ML-DFT (r2SCAN) gives Ca<sub>3</sub>Ga<sub>3</sub>SbTi<sub>2</sub>O<sub>14</sub> in #150 a high-frequency dielectric constant ε<sub>∞</sub> of 3.82.